Machine-learning estimates, not calculations

crystal; system; method; Eb for neutral pair from neutral constituents (isolated defects minus complex) [eV]
cubic diamond (C); Cu_i-Cr_i complex; ML-estimated hybrid DFT (HSE06); 2.96